Surrogate-model predictions (not first-principles results)

## ScPd deposited on 3C-SiC (110)
ML-r2SCAN meta-GGA results
interfacial energy per unit area (γ_int): 1.5 J m-2

## NiSi2 deposited on 3C-SiC (100)
ML-r2SCAN meta-GGA results
interfacial energy per unit area (γ_int): 1.6 J m-2

## Cr3Ge deposited on SiGe (100)
ML-r2SCAN meta-GGA results
interfacial energy per unit area (γ_int): 1.7 J m-2

## TaC deposited on CdS (000-1)
ML-r2SCAN meta-GGA results
interfacial energy per unit area (γ_int): 0.2 J m-2

## VRh3 deposited on GaP (110)
ML-r2SCAN meta-GGA results
interfacial energy per unit area (γ_int): 0.2 J m-2

## Dy deposited on CdSe (0001)
ML-r2SCAN meta-GGA results
interfacial energy per unit area (γ_int): -3.0 J m-2

## TaSi2 deposited on 3C-SiC (110)
ML-r2SCAN meta-GGA results
interfacial energy per unit area (γ_int): 2.9 J m-2

## Hf5Si3 deposited on BeTe (001)
ML-r2SCAN meta-GGA results
interfacial energy per unit area (γ_int): 0.8 J m-2

## Mg5Ga2 on AlN(10-10)
ML-r2SCAN meta-GGA results
interfacial energy per unit area (γ_int): 1.6 J m-2

## Nb3In deposited on ZnTe (110)
ML-r2SCAN meta-GGA results
interfacial energy per unit area (γ_int): 0.8 J m-2

## CoGa3 deposited on Si (110)
ML-r2SCAN meta-GGA results
interfacial energy per unit area (γ_int): 0.8 J m-2

## Pd deposited on BP (110)
ML-r2SCAN meta-GGA results
interfacial energy per unit area (γ_int): -0.4 J m-2

## NbPt2 deposited on In2AsP (001)
ML-r2SCAN meta-GGA results
interfacial energy per unit area (γ_int): 0.9 J m-2

## Hf5Si3 deposited on β-Ga2O3 (100)
ML-r2SCAN meta-GGA results
interfacial energy per unit area (γ_int): -2.2 J m-2

## Mg5Ga2 deposited on 6H-SiC (0001)
ML-r2SCAN meta-GGA results
interfacial energy per unit area (γ_int): 1.4 J m-2

## ZrIr3 deposited on Ga2AsP (110)
ML-r2SCAN meta-GGA results
interfacial energy per unit area (γ_int): 0.5 J m-2